Surrogate-model predictions

At the estimated HSE06 level, an extra K atom between lattice sites and substitutional S on the N site on neighbouring sites in hexagonal GaN shows a binding energy, neutral complex from neutral partners of -0.45 eV.

According to ML-predicted HSE06, the Br_O substitutional defect directly beside the In vacancy in bixbyite In2O3 has a binding energy (positive if they attract) (Br_O(+1) + v_In(-1) → Br_O–v_In(0)) of 2.8 eV.

According to ML-estimated HSE06, an arsenic atom occupying a silicon site paired with substitutional manganese on the silicon sublattice in β-Si3N4 has a binding energy (positive if they attract) (Fermi level at the conduction band's bottom) of -1.69 eV.

According to surrogate r2SCAN, interstitially diffusing P in the +1 charge state in Ge (Fd-3m) (diamond-cubic) has a migration barrier of 0.42 eV.

According to estimated HSE06, an interstitial Li atom in the first coordination shell of a single I atom replacing O in sinoite (Si2N2O) has a pair binding energy (I_O(+1) + Li_i(+1) → I_O–Li_i(+2)) of -0.46 eV.

At the surrogate HSE06 level, the nearest-neighbour configuration of one N atom in an interstitial position and the Cr_i defect in monoclinic HfO2 (P21/c) (remark: shallow levels aren't counted) shows an energy of the +2/+1 transition below the conduction band bottom of 3.5 eV.

At the surrogate HSE06 level, a complex of a Li atom occupying a Zr site and interstitial H in HfZrO4 (Pc) (an ordered alloy) (remark: shallow levels aren't counted) shows an energy of the -2/-4 transition above the valence band top of 4.68 eV.

According to ML-estimated HSE06, the nearest-neighbour configuration of the Si vacancy and a single Lu atom replacing Si in 4H-SiC has a fixed-charge binding energy (q = -4) of -0.45 eV.

At the ML-predicted HSE06 level, La on Ti's site next to Sc on Ti's site in rutile TiO2 (remark: shallow levels aren't counted) shows a transition level above valence band (+1/0) of 0.38 eV.

According to ML-predicted HSE06, interstitial Co next to interstitial H in silicon has a binding energy of the neutral pair of 1.71 eV.

According to ML-r2SCAN, Fe(i)^0 in α-quartz SiO2 has a kinetic barrier to long-range diffusion of 0.3 eV.

At the estimated HSE06 level, In on Zr's site next to Ta on Zr's site in m-ZrO2 (remark: shallow levels aren't counted) shows a transition level above valence band (+2/+1) of 0.28 eV.